# Surrogate-model predictions for possibly hypothetical materials

ML-r2SCAN+U run on BGaMnO₅ (P2₁/c, monoclinic) finished: estimated band gap E_g = 1.85 eV